Estimated by a model fitted to DFT

monoclinic HfO2, Sn_Hf-Mn_i complex by surrogate HSE06 => neutral complex dissociation energy 0.28 eV
BN [F-43m], B_N substitution next to a Ti atom occupying a B site by ML-HSE06 => stabilization energy of the pair in B_N(0) + Ti_B(+1) → B_N–Ti_B(+1) 0.61 eV